About these data: all values are estimated by a machine-learned model of the named method and are neither calculated nor measured. Some random noise has been added.

For a system consisting of TiN(001) bonded to ThO2(110) (fluorite structure) with C at 9.8 atoms per nm² in between (remark: this method failed a lab check: a work of adhesion's change between two substrates), the ML-predicted r2SCAN+rVV10 interfacial work of separation (both surfaces relaxed, impurity retained by the one that binds it more strongly) is 1.5 J/m2.
Method: ML-predicted r2SCAN+rVV10; property: relaxed separation work (lower of the values for leaving the impurity on the film or on the substrate); structure: Cu(001) bonded to VSi-ended A15-type V3Si(001) with 1.4e15 atoms/cm² of Al in between (remark: this method has passed no lab check, and failed one on pairs that react); value: 3.36 J/m2.
If ML-predicted r2SCAN is used for Cd(0001) bonded to B-ended aluminium diboride-type NbB2(0001) with 1.2e15 Cl atoms per square centimetre in between (remark: not checked against measurements), the resulting work of adhesion (energy per area to part the interface into relaxed surfaces, leaving the impurity where the energy is lower) is 0.1 J/m2.
As for Ga(010) on Nb2O5(111) (B-type pentoxide structure) with F at 11.9 atoms per nm² between them (remark: this method failed a lab check: a work of adhesion's change between two substrates), the work of separation (relaxed separated slabs minus the joined interface, per unit area, with the impurity on its preferred side) with ML-predicted r2SCAN+rVV10 comes out at 1.05 J/m2.
Turning to the Ba(110)/MgSiN2(100) (β-NaFeO2 structure) junction incorporating 6.2 atoms/nm² of F (remark: this method failed its lab check), the ML-predicted r2SCAN+rVV10 work of adhesion (energy per area to part the interface into relaxed surfaces, leaving the impurity where the energy is lower) amounts to 1.5 J/m².
This section concerns TiN(001) on Ta-ended Ta2AlC(0001) (211 MAX structure) with 10.2 atoms of Cr per square nanometre between them (remark: not checked against measurements), whose relaxed work of separation in ML-predicted r2SCAN is 2.9 J/m2.
The work of separation after relaxation for the Rh(001)/rutile-type SnO2(110) boundary decorated with Si impurities at 2.3e14 cm⁻² (remark: not checked against measurements), according to ML-predicted r2SCAN, is 1.0 J/m².
Result for Al(001) on B-ended AlB2(0001) (aluminium diboride structure) with 8.6e14 F atoms per square centimetre trapped beneath the film (remark: this method has passed no lab check, and failed one on pairs that react), ML-predicted r2SCAN+rVV10 level, work of separation: 2.12 J/m2.
Method: ML-predicted r2SCAN; property: impurity-modified work of separation; structure: the interface between Ir(111) and YF3(111) (β-YF3 structure) containing 5.0 atoms/nm² of Zr (remark: not checked against measurements); value: 0.9 J/m2.
ML-predicted r2SCAN relaxed separation work for an overlayer of Cu(111) on N-ended tungsten carbide-type TaN(10-12) with Cr at 2/3 monolayer coverage at the buried interface (remark: not checked against measurements): 3.31 J/m2.
Using ML-predicted r2SCAN+rVV10, we find that the relaxed adhesion energy (work per area to split the interface, minimized over which surface keeps the impurity) for a film of Pt(111) on MgO(110) (rock salt structure) with an amount of H equivalent to 2/3 ML at the interface (remark: this method failed a lab check: a work of adhesion's change between two substrates) is 2.0 J/m².
Within the ML-predicted r2SCAN+rVV10 approximation, the film-substrate work of separation (including relaxation, with the impurity remaining on the surface where it is more stable) for CrB-type NbB(111) coated with RuAl(110), with B at a dose of 1.1e15 cm^-2 at the boundary (remark: this method has passed no lab check, and failed one on pairs that react) takes the value 3.97 J/m².
The ML-predicted r2SCAN+rVV10 data give the work of separation after relaxation for a layer of Pb(001) on a substrate of ζ-Fe2N-type Mo2C(111) with an amount of C equivalent to 1/2 ML sandwiched between them (remark: this method has passed no lab check, and failed one on pairs that react) as about 1.5 J/m².
Going by ML-predicted r2SCAN+rVV10, the work of separation (relaxed separated slabs minus the joined interface, per unit area, with the impurity on its preferred side) for N-ended TaN(11-21) (ε-TaN structure) covered first with 2.9 O atoms per square nanometre and then with Cr(110) (remark: this method has passed no lab check, and failed one on pairs that react) should be 2.80 J/m2.
Q: What is the ML-predicted r2SCAN relaxed adhesion energy (work per area to split the interface, minimized over which surface keeps the impurity) for an overlayer of Nb(110) on scheelite-type LiYF4(101) with 0.17 ML of P at the buried interface (remark: not checked against measurements)? A: about 0.7 J/m2.
